Estimated by a model fitted to DFT

Compound	Space group	System	Theory	Remark	Result
ZnS	-	Y(i)(+3), zinc-blende	ML-estimated r2SCAN	-	activation energy for migration 1.38 eV
4H-SiC	P63mc	complex of Pt substituting for C and Pt at a C site	ML-estimated HSE06	shallow levels aren't counted	transition level above valence band (-1/-2) 2.58 eV